Provenance: each value below was estimated by a machine-learned model emulating the named method, and none was calculated or measured. Some random noise has been added.

Here the segregation energy (negative when the best interface site is more stable than a site inside the semiconductor) for Cu at an interstitial site located at the Si (100)/a-Al0.6Nd0.4O1.5 boundary (remark: an idealized interface; a learned potential made the glass) is given by ML-r2SCAN meta-GGA as about 0.0 eV.
For the dopant segregation energy (positive if the dopant prefers the semiconductor interior to every interface site) for the Fe_i defect at the junction of ScGa and SiGe (110) (remark: an idealized interface), the ML-r2SCAN meta-GGA value is -2.3 eV.
Within the ML-r2SCAN meta-GGA approximation, the interfacial segregation energy (energy at the preferred interface site, taking the semiconductor interior as zero) for IrO2 on Si (110) with Sn at a site normally held by Si at the interface (remark: an idealized interface) takes the value -0.4 eV.
What does ML-r2SCAN meta-GGA give for the interfacial dopant segregation energy of an extra O atom between lattice sites in the interfacial region of Ru/Si (110) (remark: an idealized interface)? about -0.51 eV.
Going by ML-r2SCAN meta-GGA, the minimum segregation energy (interface minus semiconductor interior, at the most favourable site) for an extra Ta atom between lattice sites at the Ge (100) face beneath a layer of a-La0.6Al0.4O1.5 (remark: an idealized interface; a learned potential made the glass) should be about -6.49 eV.
[ML-r2SCAN meta-GGA] The segregation energy (minimum dopant energy over interface sites minus its energy within the semiconductor) for substitutional As on the Si site placed at the ZrCu5-on-Si (111) interface (remark: an idealized interface) is about -0.8 eV.
The predicted interface segregation energy (referenced to the dopant inside the semiconductor, negative if the best interface site attracts it) for N on the Si sublattice at the plane of contact between TiAl3 (D022) and Si (100) (remark: an idealized interface), using ML-r2SCAN meta-GGA, is -2.7 eV.
Note that the ML-r2SCAN meta-GGA segregation energy (best interface site versus semiconductor bulk, negative values favour pile-up) for a single N atom replacing Si where W meets Si (100) (remark: an idealized interface) is -1.6 eV.
We report the ML-r2SCAN meta-GGA segregation energy (dopant energy at the best interface site minus that inside the semiconductor) for Ru at an interstitial site placed at the ReSi-on-Si (111) interface (remark: an idealized interface) as about -1.83 eV.
